Output of a DFT surrogate for possibly hypothetical materials (not simulated directly).

We ran ML-r2SCAN meta-GGA on Ac3LaAl4N8 [P21/c, No. 14] and found that its shear modulus is 64 GPa.
We ran ML-DFT-LDA on Na2Pd3B [P6/mmm, No. 191] and found that its shear modulus is 40 GPa.
When Ni4Au [Immm, No. 71] is calculated with ML-r2SCAN meta-GGA, the shear modulus is 71 GPa.
We ran ML-r2SCAN meta-GGA on CoNi2Si3 [P-3m1] and found that its shear modulus is 78 GPa.
We ran ML-r2SCAN meta-GGA on Y4RuAu2 [R-3m, No. 166] and found that its shear modulus is 32 GPa.
When Pd3Ir2AuAl3 [P-62m] is calculated with ML-r2SCAN meta-GGA, the shear modulus is 63 GPa.
We ran ML-r2SCAN meta-GGA on SrTiN2 [Pna21, No. 33] and found that its shear modulus is 39 GPa.
We ran ML-r²SCAN+U+rVV10 on ZrVCr3Co2S2O18 [R3, No. 146] and found that its shear modulus is 59 GPa.
When TiNbO4 [Cm, No. 8] is calculated with ML-r2SCAN meta-GGA, the shear modulus is 74 GPa.
When Bi3AcTi4O14 [R-3m, No. 166] is calculated with ML-r²SCAN+U, the shear modulus is 84 GPa.
When TlMnF5·H2O [Cm, No. 8] is calculated with ML-r²SCAN+rVV10, the shear modulus is 16 GPa.
We ran ML-r2SCAN meta-GGA on PbHg2(TeO3)2Cl2 [P21, No. 4] and found that its shear modulus is 15 GPa.